Machine-learning estimates, not calculations

[surrogate r2SCAN+rVV10] orthorhombic LaFeO3 (100)/monoclinic Cu2SnS3 (010) interface: work of separation = 1.2 J/m²